Output of a DFT surrogate (not calculations)

compound & theory & valence offset (film less substrate) [eV] \\
\hline
rhombohedral Th₃N₄(0001)/vacancy-ordered double perovskite Cs₂ZrCl₆(110) & ML-r2SCAN+rVV10 with HSE06 band edges & 3.68 \\
P-3m1 ZrS2(0001) on F-43m ZnS(100), fit 2 & ML-r2SCAN+rVV10 with HSE06 band edges & -0.86 \\